{"compound": "MnSrGeO5", "space_group": "No. 194", "method": "ML-r2SCAN+U", "hole effective mass in the ab plane [m₀]": 3.2}
{"compound": "F2TaO3", "space_group": "No. 12", "method": "ML-r2SCAN", "maximum phonon frequency [cm⁻¹]": 1235}